ML estimates.

trigonal RbLaSn2Te2O12 in P312 was studied in ML-r2SCAN+rVV10, where its shear elastic modulus equals 35 GPa.
bilayer Cu3Se2O6Br2 was studied in ML-r2SCAN+rVV10 (remark: this method failed a lab check), where its ideal work of separation equals 0.26 J/m².
Within ML-r2SCAN+rVV10 with HSE06 band edges, TbHg (110) (Pm-3m) on HoNiSb (110) (F-43m) (remark: this method failed a lab check; 4f levels left out) is found to have an electron barrier height of 0.1 eV.
tetragonal AlTaNbO6 in P4_2nm was studied in ML-r²SCAN, where its bulk modulus equals 249 GPa.
P on N's site in BN in P63/mmc was studied in ML-HSE06 (remark: further charges may be stable), where its (0/+) thermodynamic transition level above the valence band edge equals 0.5 eV.
Within ML-r²SCAN, YMn2ZnRh2Au3 in R-3m is found to have an estimated bandgap energy of 0.0 eV.
the AuIn2 (111)/1L-ZrS3 junction was studied in ML-r2SCAN+rVV10, where its work of adhesion W_adh for rigid separation equals 0.4 J/m².
amorphous hafnium oxide with a largely disordered Ru3La overlayer was studied in ML-r²SCAN (remark: a learned potential made the glass), where its work of adhesion Wad for rigid separation equals 3.4 J/m².